These calculated values have been blurred a little, so none is exact

We ran approximate HSE06 on Sn_{Hf}-F_{O} in m-HfO2 and found that its binding energy (positive if they attract) (F_O(+1) + Sn_Hf(-2) → F_O–Sn_Hf(-1)) is 0.64 eV.
We ran approximate HSE06 on V_{O}-Ta_{Zr} in monoclinic ZrO2 [P2_1/c] and found that its binding energy (positive if they attract) (Ta_Zr(+1) + v_O(+2) → Ta_Zr–v_O(+3)) is -0.48 eV.